Machine-learning estimates, not calculations

According to surrogate HSE06, Si hopping via vacancies in Ge in Fd-3m (diamond-cubic, on Ge's site, paired with a vacancy of Ge, charge 0) has a long-range migration barrier of 1.07 eV.

At the ML-predicted HSE06 level, the Se_O-F_i complex in ferroelectric orthorhombic HfO2 shows a charge-neutral pair binding energy of 1.12 eV.

At the ML-estimated HSE06 level, Ta on Zn's site next to interstitial Li in wurtzite ZnO in P63mc (remark: shallow levels aren't counted) shows a (+4/+3) level measured from the valence band maximum of 1.39 eV.

According to ML-predicted HSE06, Na in place of one Hf atom beside N in place of one O atom in Hf0.5Zr0.5O2 in hafnia's polar orthorhombic form, with Hf and Zr in alternate (001) planes has a stabilization energy of the pair in N_O(+2) + Na_Hf(-1) → N_O–Na_Hf(+1) of 3.25 eV.

At the ML-predicted HSE06 level, Li at an interstitial site in the first coordination shell of Mg at a site normally held by Al in α-Al2O3 shows a fixed-charge binding energy (q = 0) of 0.59 eV.

According to ML-predicted HSE06, a complex of substitutional P on the O sublattice and Zn in place of one Sn atom in rutile SnO2 in P42/mnm has a binding energy, neutral complex from neutral partners of 3.91 eV.

At the ML-HSE06 level, a single Zr atom replacing Ga with the F interstitial as its nearest neighbour in beta-Ga2O3 in C2/m (remark: shallow levels aren't counted) shows an energy of the +1/0 transition below the conduction band bottom of 3.35 eV.

According to ML-r2SCAN, Cd substituting Ga and migrating via a Ga vacancy [-3] in GaN in P63mc (wurtzite) has a migration energy of 2.16 eV.

According to ML-estimated HSE06, a nearest-neighbor pair of palladium on the silicon site and hydrogen at a silicon site in c-Si (remark: shallow levels aren't counted) has a transition level below conduction band (-1/-2) of 0.08 eV.

According to ML-predicted HSE06, an empty Si lattice site and As on the Ge sublattice on neighbouring sites in zinc-blende SiGe in F-43m (an ordered alloy) has a binding energy of the complex formed via As_Ge(+1) + v_Si(-3) → As_Ge–v_Si(-2) of 1.64 eV.

At the ML-predicted HSE06 level, the Se-on-O substitution and Mg at a site normally held by Zr on neighbouring sites in monoclinic ZrO2 shows a complex binding energy, Mg_Zr(0) + Se_O(+2) → Mg_Zr–Se_O(+2) of 2.67 eV.

At the surrogate HSE06 level, O at an interstitial site next to one Mg atom in place of a host Si atom in α-quartz SiO2 (remark: shallow levels aren't counted) shows a 0/-1 thermodynamic level (from VBM) of 2.66 eV.

At the estimated HSE06 level, interstitial S atoms, q = -2 in garnet Y3Al5O12 shows an activation energy for migration of 1.12 eV.

According to ML-predicted HSE06, the first-neighbour pair formed by a single Ga atom replacing Zn and one Mg atom in place of a host Zn atom in crystalline InGaZnO4, with Ga and Zn ordered in rows has a binding energy, neutral complex from neutral partners of 0 eV.

According to estimated HSE06, the nearest-neighbour configuration of one In atom in place of a host Sc atom and one N atom in place of a host O atom in bixbyite Sc2O3 has a Fermi-level-dependent binding energy at mid-gap of 0.26 eV.

At the ML-HSE06 level, substitutional La on the Ge sublattice next to a missing Ge atom in rutile GeO2 shows a binding energy with the Fermi level at the valence band's top of 2.98 eV.

At the estimated HSE06 level, the Mo_Ga-Se_As pair in zinc-blende GaAs (remark: shallow levels aren't counted) shows a +1/0 level, VBM-referenced of 0.73 eV.

According to ML-HSE06, the Ca_Al-In_Al complex in wurtzite AlN in P63mc (remark: shallow levels aren't counted) has a +1/0 thermodynamic level (from VBM) of 0.49 eV.

According to ML-estimated r2SCAN, Zr substituting C and migrating via a C vacancy, q = -1 in 4H-SiC has a migration energy of 4.55 eV.

According to surrogate HSE06, Bi on C's site next to Mg on C's site in diamond has a binding energy of the -1 complex of 4.34 eV.

According to ML-predicted HSE06, the interstitial Pd atom in charge state +1 in CdTe in F-43m (zinc-blende) has a rate-limiting migration barrier of 0.36 eV.

At the estimated HSE06 level, a complex of a P_O substitution and a N atom at an interstitial site in HfSiO4 in I41/amd (remark: shallow levels aren't counted) shows a transition level above valence band (+3/+2) of 2.26 eV.

According to ML-estimated HSE06, an interstitial H atom as a nearest neighbour of substitutional Cu on the Y site in bixbyite Y2O3 has a E_B (neutral) of 4.82 eV.

According to surrogate HSE06, titanium on the gallium site beside nitrogen on the phosphorus site in zinc-blende GaP has a binding energy (positive if they attract) (N_P(0) + Ti_Ga(-1) → N_P–Ti_Ga(-1)) of 0.49 eV.

At the surrogate HSE06 level, Ru on interstitial sites [+2] in ZnSe (zinc-blende) shows a long-range migration barrier of 1.2 eV.

At the ML-HSE06 level, the nearest-neighbour configuration of substitutional Lu on the Al site and one Zn atom in place of a host Al atom in zinc-blende AlAs shows a binding energy associated with Lu_Al(0) + Zn_Al(-1) + h⁺ → Lu_Al–Zn_Al(0) of 0.09 eV.

At the ML-HSE06 level, the nearest-neighbour configuration of one Sn atom in place of a host Mo atom and one F atom in place of a host S atom in molybdenite (MoS2) in P63/mmc (remark: shallow levels aren't counted) shows a (-1/-2) level measured from the valence band maximum of 1.37 eV.

At the ML-HSE06 level, C on the N site paired with substitutional In on the B sublattice in BN in F-43m (remark: shallow levels aren't counted) shows a ε(+2/+1) − E_V of 0.2 eV.

At the ML-predicted HSE06 level, the Ga_Si-Ti_Si pair in beta-Si3N4 in P63/m shows a pair binding energy for a Fermi level at the valence band's top of 0.04 eV.

According to ML-estimated HSE06, Ni at an interstitial site adjacent to substitutional Mg on the B site in cubic BAs in F-43m has a complex binding energy, Mg_B(-1) + Ni_i(0) → Mg_B–Ni_i(-1) of 0.21 eV.

At the ML-predicted HSE06 level, substitutional Hf on the In sublattice beside Br at an O site in bixbyite In2O3 shows a complex binding energy for total charge +4 of -1.09 eV.

According to ML-predicted HSE06, Cu occupying one Zn site with the Sr-on-Zn substitution as its nearest neighbour in sphalerite (ZnS) (remark: shallow levels aren't counted) has a ε(+1/0) measured down from the conduction band edge of 3.24 eV.